Machine-learning estimates, not calculations

- InGaZnO<sub>4</sub> (indium gallium zinc oxide) in P2/m, Fe-on-In substitution paired with a Mg-on-In substitution, ordered alloy phase: ML-estimated DFT-HSE06 complex binding energy (E<sub>F</sub> at the CBM, energy cost of separating the pair) -0.37 eV